Approximate values from a learned model (not simulated directly).

[ML-r2SCAN+U shifted to the HSE06 gap] WScCo2O6 [Pnma]: birefringence at 589 nm = 0.116